ML-r2SCAN+rVV10 predicts that a-Ge19.7Zr12Si1.7O66.7 (remark: a learned potential made the glass) has an elastic modulus of 78 GPa.
ML-r2SCAN+rVV10 predicts that a-Al39.2Sr6.4O32.6N21.7 (remark: a learned potential made the glass) has an elastic modulus of 154 GPa.
ML-r2SCAN+rVV10 predicts that a-Sn27.6In3.8Ga3.1O65.5 (remark: a learned potential made the glass) has an elastic modulus of 128 GPa.
ML-r2SCAN+rVV10 predicts that non-crystalline Ti–In–P–Se (53 at.% Ti, 24 at.% In, 6 at.% P and 17 at.% Se) (remark: a learned potential made the glass) has an elastic modulus of 85 GPa.
ML-r2SCAN+rVV10 gives a-GeAsSe (atomic ratio Ge:As:Se = 32:12:56) (remark: a learned potential made the glass) an elastic modulus of 20.7 GPa.
ML-r2SCAN+rVV10 predicts that a-Te20.4Nb5.6Ge3.9La3O67.1 (remark: a learned potential made the glass) has an elastic modulus of 52.7 GPa.
ML-r2SCAN+rVV10 predicts that a-GeSeS (atomic ratio Ge:Se:S = 24:63:13) (remark: a learned potential made the glass) has an elastic modulus of 12.8 GPa.
ML-r2SCAN+rVV10 gives a-GeSbTeSe (atomic ratio Ge:Sb:Te:Se = 26:15:49:10) (remark: a learned potential made the glass) an elastic modulus of 22.4 GPa.
ML-r2SCAN+rVV10 predicts that a-Hf23.5Sc11.1Al6.6O29.4N29.4 (remark: a learned potential made the glass) has an elastic modulus of 159 GPa.
ML-r2SCAN+rVV10 gives non-crystalline indium tin zirconium aluminum oxide (Sn/(In+Sn+Zr+Al) = 0.31, Zr/(In+Sn+Zr+Al) = 0.14, Al/(In+Sn+Zr+Al) = 0.06) (remark: a learned potential made the glass) an elastic modulus of 119 GPa.
ML-r2SCAN+rVV10 predicts that a-W22.3Bi3.2Ba1.3O73.1 (remark: a learned potential made the glass) has an elastic modulus of 36.1 GPa.
ML-r²SCAN predicts that CoTaSiB metallic glass (atomic ratio Co:Ta:Si:B = 45:16:16:23) (remark: a learned potential made the glass; the modulus is about 15% above a fully relaxed glass's) has an elastic modulus of 214 GPa.
ML-r2SCAN+rVV10 predicts that amorphous Si50Bi29Fe21 oxide (remark: a learned potential made the glass) has an elastic modulus of 60 GPa.
ML-r2SCAN+rVV10 predicts that amorphous Si65Zr27S8 oxide (remark: a learned potential made the glass) has an elastic modulus of 67 GPa.
ML-r2SCAN+rVV10 predicts that a-Al30.1P7.1O62.8 (remark: a learned potential made the glass) has an elastic modulus of 126 GPa.
ML-r2SCAN+rVV10 gives a-Hf30.4Al6.2O50.1N13.3 (remark: a learned potential made the glass) an elastic modulus of 161 GPa.
ML-r2SCAN+rVV10 predicts that a-SiBC:H (19 at.% Si, 7 at.% B, 47 at.% C and 27 at.% H, mass density 2.623 g cm⁻³) (remark: a learned potential made the glass) has an elastic modulus of 267 GPa.
ML-r²SCAN gives amorphous Ni52N48 (remark: a learned potential made the glass; the modulus is about 15% above a fully relaxed glass's) an elastic modulus of 102 GPa.
ML-r2SCAN+rVV10 predicts that a-GePTeSe (atomic ratio Ge:P:Te:Se = 3:7:41:49) (remark: a learned potential made the glass) has an elastic modulus of 16.2 GPa.
ML-r2SCAN+rVV10 gives a-Si17.2Al16.4Hf7.4O29.5N29.5 (remark: a learned potential made the glass) an elastic modulus of 172 GPa.
ML-r2SCAN+rVV10 predicts that a-Hf19.2La9Al8O63.8 (remark: a learned potential made the glass) has an elastic modulus of 122 GPa.
ML-r2SCAN+rVV10 predicts that AlC metallic glass (atomic ratio Al:C = 72:28, mass density 2.412 g cm⁻³) (remark: a learned potential made the glass) has an elastic modulus of 153 GPa.
ML-r2SCAN+rVV10 gives a-AlNH (atomic ratio Al:N:H = 59:16:25, mass density 2.341 g cm⁻³) (remark: a learned potential made the glass) an elastic modulus of 127 GPa.
ML-r2SCAN+rVV10 predicts that a-Si35.7Hf2.3O34.1N27.9 (remark: a learned potential made the glass) has an elastic modulus of 150 GPa.